Machine-learning estimates, not calculations

With ML-r2SCAN+rVV10, we obtain for FeRh (100) grown on NdSb (100) an interfacial work of separation of 2.31 J/m^2. With ML-r2SCAN+rVV10, we obtain for Au (111) grown on ScPt3 (111) an interfacial work of separation of 3.04 J/m^2. Calculations on hexagonal Co (0001) grown on AgGaS2 (110) with ML-r2SCAN+rVV10 (remark: this method failed a lab check: work of separation) yield an interfacial work of separation of 1.95 J/m^2. Calculations on LiI (111) grown on LaSeF (0001) with ML-r2SCAN+rVV10 yield an interfacial work of separation of 1.07 J/m^2. With ML-r2SCAN+rVV10, we obtain for PtS (100) grown on BaSe (100) an interfacial work of separation of 1.16 J/m^2. Calculations on Ni3Se2 (11-20) grown on MgAl2O4 (110) with ML-r2SCAN+rVV10 (remark: this method failed a lab check: work of separation) yield an interfacial work of separation of 1.38 J/m^2. With ML-r2SCAN+rVV10, we obtain for P4/mmm MnPt(110) on Pbam Ti9Se2(100) an interfacial work of separation of 4.01 J/m^2. With ML-r2SCAN+rVV10, we obtain for Fe2B (211) grown on ZrN (100) an interfacial work of separation of 2.79 J/m^2. Calculations on TaSe3 (10-1) grown on tetragonal ZrO2 (101) with ML-r2SCAN+rVV10 (remark: this method failed a lab check: work of separation) yield an interfacial work of separation of 0.29 J/m^2. With ML-r2SCAN+rVV10, we obtain for F-43m InSb(110) on Fm-3m Na2O(110) an interfacial work of separation of 0.78 J/m^2. Calculations on LaZn (110) grown on Na2PtO2 (010) with ML-r2SCAN+rVV10 (remark: this method failed a lab check: work of separation) yield an interfacial work of separation of 1.37 J/m^2. Calculations on La2BiO2 (103) grown on ZrSi2 (010) with ML-r2SCAN+rVV10 yield an interfacial work of separation of 1.82 J/m^2. Calculations on Ba3SnO (100) grown on SiO2 (001) [I-42d] with ML-r2SCAN+rVV10 (remark: this method failed a lab check: work of separation) yield an interfacial work of separation of 2.19 J/m^2. With ML-r2SCAN+rVV10, we obtain for Fm-3m Pt(111) on R-3m Sr3P2O8(01-12) (remark: this method failed a lab check: work of separation) an interfacial work of separation of 0.88 J/m^2. Calculations on Cu2GeTe3 (010) grown on BiAlO3 (11-20) with ML-r2SCAN+rVV10 (remark: this method failed a lab check: work of separation) yield an interfacial work of separation of 0.66 J/m^2. Calculations on AlInAs2 (100) [zincblende (110)] grown on Bi2Al4O9 (100) with ML-r2SCAN+rVV10 yield an interfacial work of separation of 1.35 J/m^2.